# A fitted model's guesses for materials that may not exist

Rb2Ag2Hg5F21 in No. 71; ML-r2SCAN; formation enthalpy -1.6 eV per atom
amorphous Lu38.3Ge3.8O43.4N14.5; ML-r2SCAN+rVV10 (remark: a learned potential made the glass); formation energy -3.0 eV per atom
SrAl2ThO6 in No. 225; ML-r2SCANh; static dielectric constant 26
SnPt2S6(11-1) surface in No. 15, from the bulk band edges; ML-r2SCAN; ionization potential 6.1 eV